Fe(110) on polar orthorhombic hafnia-type ZrO2(100) | ML-r2SCAN+rVV10 with HSE06 band edges | electron barrier 1.44 eV
Y(0001) on YVO4(100) | ML-r2SCAN+rVV10 with HSE06 band edges | electron barrier 0.28 eV
Ir(111) on Si-terminated La2SiO5(010) | ML-r2SCAN+rVV10 with HSE06 band edges | electron barrier 2.89 eV
Pd(001) on Ta2O5(110) | ML-r2SCAN+rVV10 with HSE06 band edges | electron barrier 2.34 eV
Cu(111) on Hf-terminated SrHfO3(101) | ML-r2SCAN+rVV10 with HSE06 band edges | electron barrier 2.67 eV
W(110) on SnO(001) | ML-r2SCAN+rVV10 with HSE06 band edges | electron barrier -0.08 eV
Tl(0001) on SnO2(100) | ML-r2SCAN+rVV10 with HSE06 band edges | electron barrier -0.70 eV
W(110) on La2O3(0001) | ML-r2SCAN+rVV10 with HSE06 band edges | electron barrier 1.45 eV
CuZn(110) on Al-terminated LiAlO2(101) | ML-r2SCAN+rVV10 with HSE06 band edges | electron barrier 3.12 eV
Pd(111) on Li3PO4(110) | ML-r2SCAN+rVV10 with HSE06 band edges | electron barrier 5.18 eV
Au(001) on Ta3N5(011) | ML-r2SCAN+rVV10 with HSE06 band edges | electron barrier 0.29 eV
Al3Sc(111) on WO3(010) | ML-r2SCAN+rVV10 with HSE06 band edges | electron barrier -0.14 eV
CuAu(101) on LaPO4(010) | ML-r2SCAN+rVV10 with HSE06 band edges | electron barrier 3.97 eV
Ga(010) on MgWO4(−111) | ML-r2SCAN+rVV10 with HSE06 band edges | electron barrier 0.65 eV
Pt3Sn(111) on baddeleyite-type HfO2(001) | ML-r2SCAN+rVV10 with HSE06 band edges | electron barrier 2.17 eV
Fe(110) on MgWO4(−111) | ML-r2SCAN+rVV10 with HSE06 band edges | electron barrier 0.85 eV